All results below come from a machine-learned surrogate that estimates what the named method would give; none is a calculation or measurement. Some random noise has been added.

ML-predicted HSE06 puts the binding energy (cost of moving the two defects far apart, all species neutral) for a pair of adjacent defects in β-Ga2O3 comprising a vacant Ga site and a single Se atom replacing O at 4.4 eV.
At the ML-predicted HSE06 level, the binding energy (energy released when two neutral defects form a neutral pair) for the Mn_i defect with the S_N substitutional defect as its nearest neighbour in wurtzite GaN is 0.6 eV.
In the case of one Li atom in place of a host Ga atom directly beside H substituting for P in GaP (F-43m), the defect-pair binding energy (all species neutral, positive for attraction) from ML-predicted HSE06 is 2.10 eV.
In the case of one As atom in place of a host Sn atom in the first coordination shell of F at an interstitial site in rutile SnO2, the neutral-pair binding energy (positive when the pair is more stable than its separate neutral parts) from ML-predicted HSE06 is 3.0 eV.
Result for Ni occupying one Si site immediately neighbouring interstitial Fe in ZrSiO4 (remark: all defects neutral), ML-predicted HSE06 level, defect-defect binding energy: 5.59 eV.
The ML-predicted HSE06 attachment energy (one extra neutral interstitial joining a neutral cluster, positive if bound) for a single O interstitial trapped by a vacancy whose nearest neighbours include one P in Ge (Fd-3m) is about 1.5 eV.
We consider a pair of adjacent defects in wurtzite GaN comprising W at an interstitial site and one Zn atom in place of a host Ga atom, for which the ML-predicted HSE06 pairing energy (isolated neutral defects minus neutral pair, positive if bound) is about 3.76 eV.
Modelling Sb on the Te sublattice and interstitial Pt on neighbouring sites in zinc-blende ZnTe with ML-predicted HSE06, one finds that the pair stabilization energy (energy saved by combining two neutral defects into a neutral complex) is 2.0 eV.
For reference, the ML-predicted r2SCAN+rVV10 work of separation for Cr(110) deposited over 1.0e15 atoms/cm² of Cl on anti-CdI2-type Ta2C(01-11) (remark: this method has passed no lab check, and failed one on pairs that react) is about 1.00 J/m2.
